Calculated results with some random noise added

With approximate HSE06, we obtain for the (V<sub>O</sub>–B<sub>Be</sub>) defect complex in wurtzite BeO (remark: B_Be–v_O can rearrange into a lower defect) a binding energy E<sub>b</sub> (neutral defects, > 0 is attractive) of 1.66 eV.
Calculations on Al on B's site next to B on N's site in h-BN (P63/mmc) with approximate HSE06 (remark: Al_B–B_N(+3) may not be converged) yield a triple donor level (3+/2+) above E<sub>v</sub> of 0.84 eV.
Calculations on vanadium (V, which isn't a vacancy) on Si's site next to interstitial C in 4H-SiC (P63mc) with approximate HSE06 yield a triple donor level (3+/2+) above E<sub>v</sub> of 0.17 eV.
With approximate HSE06, we obtain for Cu on Zn's site next to interstitial H in wurtzite ZnO (P63mc) a binding energy E<sub>b</sub> ((Cu<sub>Zn</sub>-H<sub>i</sub>)<sup>×</sup> formed from Cu<sub>Zn</sub><sup>×</sup> + H<sub>i</sub><sup>•</sup> + e⁻, > 0 is attractive) of 1.17 eV.
With approximate HSE06, we obtain for the (H<sub>i</sub>–Ag<sub>Zn</sub>) defect complex in zinc-blende ZnS (F-43m, cubic) a donor level (1+/0) above E<sub>v</sub> of 0.21 eV.
With approximate HSE06, we obtain for the (Nb<sub>Ti</sub>–Al<sub>Ti</sub>) defect complex in anatase TiO<sub>2</sub> (I4<sub>1</sub>/amd, tetragonal) a donor level (1+/0) above E<sub>v</sub> of 0.78 eV.
With approximate HSE06, we obtain for the (Sn<sub>Si</sub>–In<sub>Si</sub>) defect complex in diamond cubic Si an acceptor level (0/1-) above E<sub>v</sub> of 0.24 eV.
With approximate HSE06, we obtain for the (N<sub>i</sub>–Ta<sub>Hf</sub>) defect complex in m-HfO<sub>2</sub> (remark: Ta_Hf–N_i can rearrange into a lower defect; N_i can rearrange into a lower defect) a binding energy E<sub>b</sub> ((Ta<sub>Hf</sub>-N<sub>i</sub>)<sup>•••</sup> formed from Ta<sub>Hf</sub><sup>•</sup> + N<sub>i</sub><sup>••</sup>, > 0 is attractive) of -0.51 eV.
Calculations on Be on Ga's site next to Mg on Ga's site in beta-Ga2O3 (C2/m) with approximate HSE06 (remark: the host may rearrange around Be_Ga–Mg_Ga(+1)) yield a donor level (1+/0) above E<sub>v</sub> of 0.75 eV.
Calculations on C on O's site next to C on Si's site in alpha-quartz SiO2 (P3221) with approximate HSE06 yield a double donor level (2+/1+) above E<sub>v</sub> of 2.18 eV.
With approximate HSE06, we obtain for the (Li<sub>Ga</sub>–Fe<sub>Ga</sub>) defect complex in wurtzite GaN a donor level (1+/0) above E<sub>v</sub> of 0.19 eV.
Calculations on the (S<sub>C</sub>–Ge<sub>C</sub>) defect complex in diamond (C) with approximate HSE06 yield an acceptor level (0/1-) below E<sub>c</sub> of -0.18 eV.